Surrogate-model predictions

compound & space group & case & functional & result \\
\hline
wurtzite GaN & - & carbon on the nitrogen site beside barium substituting for gallium & surrogate HSE06 & binding energy for Ba_Ga(0) + C_N(-1) → Ba_Ga–C_N(-1) 0.47 eV \\
monoclinic HfO2 & P21/c & 1NN complex of interstitial K with substitutional As on the Hf site & ML-predicted HSE06 & binding energy (positive if they attract) (between neutral defects) 3.24 eV \\
4H-SiC & P63mc & 1NN complex of a single S atom replacing C with an interstitial Cu atom & ML-HSE06 & binding energy for E_F pinned at the conduction band's bottom 0.8 eV \\
cubic In2O3 & - & nearest-neighbor pair of sulfur in place of one oxygen atom and a calcium atom occupying an indium site & ML-HSE06 & Fermi-level-dependent binding energy at the conduction band's bottom 0.06 eV \\
α-quartz SiO2 & - & F interstitial immediately neighbouring Fe on the Si sublattice & ML-predicted HSE06 & stabilization energy of the pair in Fe_Si(0) + F_i(0) → Fe_Si–F_i(0) 1.49 eV \\
Hf0.5Zr0.5O2 in hafnia's polar orthorhombic form, with Hf and Zr in alternate (001) planes & - & Zr monovacancy with the Be-on-Hf substitution as its nearest neighbour & ML-HSE06 & binding energy (positive if they attract) (between neutral defects) 1.71 eV \\
α-Al2O3 & - & substitutional Be on the Al site and the S_O substitutional defect on neighbouring sites & ML-HSE06 & equilibrium binding energy at mid-gap 0.65 eV \\
BN & F-43m & Mg in place of one B atom next to a vacant N site & ML-HSE06 & binding energy in the neutral charge state 7.07 eV \\